Surrogate-model predictions

Calculations on a single C atom replacing O adjacent to an extra Na atom between lattice sites in β-Ga2O3 (space group C2/m) with ML-HSE06 yield a binding energy for C_O(0) + Na_i(+1) → C_O–Na_i(+1) of 0.05 eV.
With ML-predicted HSE06, we obtain for Al at a site normally held by Si immediately neighbouring Bi on the C sublattice in 3C-SiC (remark: shallow levels aren't counted) a +2/+1 ionization level above the VBM of 0.22 eV.
With surrogate HSE06, we obtain for a complex of one Nb atom in place of a host Hf atom and the F-on-O substitution at nearest-neighbour separation in monoclinic HfO2 (space group P21/c) (remark: shallow levels aren't counted) a transition level below conduction band (+1/0) of 1.57 eV.
With surrogate HSE06, we obtain for a complex of N at an O site and Se replacing an O atom in monoclinic ZrO2 a fixed-charge binding energy for N_O(+3) + Se_O(+2) → N_O–Se_O(+5) of 0.89 eV.
With ML-estimated HSE06, we obtain for a complex of Cd in place of one Hf atom and the O vacancy in HfZrO4 (space group Pc) (an ordered alloy) a binding energy with the Fermi level at mid-gap of 1.63 eV.
Calculations on a C atom occupying a N site next to Cd substituting for B in cubic BN with ML-estimated HSE06 yield a binding energy for C_N(-1) + Cd_B(0) → C_N–Cd_B(-1) of 0.59 eV.
Calculations on the C_O-Mo_Sn complex in rutile SnO2 (space group P42/mnm) with estimated HSE06 yield a pair binding energy for a Fermi level at the valence band's top of -3.41 eV.
Calculations on a single Na interstitial next to interstitial Na in C (space group Fd-3m) with ML-predicted HSE06 yield an association energy for Na_i(+1) + Na_i(+1) + 2 e⁻ → Na_i–Na_i(0) of 0.79 eV.